- nickel monoaluminide (110) bonded to K-ended potassium magnesium fluoride (001) (cubic perovskite type): ML-r2SCAN+rVV10 with HSE06 band edges electron barrier 4.4 eV
- copper(111) bonded to lanthanum oxychloride (001) (matlockite type): ML-r2SCAN+rVV10 with HSE06 band edges electron barrier 1.8 eV
- titanium aluminide (101) bonded to yttrium disilicate (110) (thortveitite type): ML-r2SCAN+rVV10 with HSE06 band edges electron barrier 1.8 eV
- indium(101) bonded to barium tungstate (001) (scheelite type): ML-r2SCAN+rVV10 with HSE06 band edges electron barrier 1.8 eV
- magnesium(0001) bonded to calcium fluoride (111) (fluorite type): ML-r2SCAN+rVV10 with HSE06 band edges electron barrier 2.5 eV
- lead(111) bonded to lithium oxide (111) (antifluorite type): ML-r2SCAN+rVV10 with HSE06 band edges electron barrier 5.0 eV
- CuZn(110) on ScPO4(100) (zircon structure): ML-r2SCAN+rVV10 with HSE06 band edges electron barrier 2.0 eV
- Ir(111) on BAs(110) (zinc blende structure): ML-r2SCAN+rVV10 with HSE06 band edges electron barrier 1.5 eV
- nickel(111) bonded to Zr-ended calcium zirconate (010) (orthorhombic perovskite type): ML-r2SCAN+rVV10 with HSE06 band edges electron barrier 2.5 eV
- gold(001) bonded to aluminum nitride (112̄0) (wurtzite type): ML-r2SCAN+rVV10 with HSE06 band edges electron barrier 3.3 eV
- Al(111) on Zr-ended CaZrO3(010) (orthorhombic perovskite structure): ML-r2SCAN+rVV10 with HSE06 band edges electron barrier 1.5 eV
- Pd(111) on LiCl(001) (rock salt structure): ML-r2SCAN+rVV10 with HSE06 band edges electron barrier 4.3 eV
- NiAl(110) on TiO2(101) (rutile structure): ML-r2SCAN+rVV10 with HSE06 band edges electron barrier 0.4 eV
- copper(001) bonded to magnesium fluoride (100) (rutile type): ML-r2SCAN+rVV10 with HSE06 band edges electron barrier 2.6 eV
- gallium(010) bonded to tin dioxide (101) (rutile type): ML-r2SCAN+rVV10 with HSE06 band edges electron barrier -0.3 eV
- Ru(0001) on YOF(0001) (rhombohedral oxyfluoride structure): ML-r2SCAN+rVV10 with HSE06 band edges electron barrier 3.1 eV